Surrogate-model predictions for real and hypothetical materials (not calculations)

With ML-r2SCAN with HSE06 band edges, we obtain for the ZnTe(001)/Zr3Cu4Si2 interface (remark: this method failed a lab check) an electron barrier of 1.21 eV.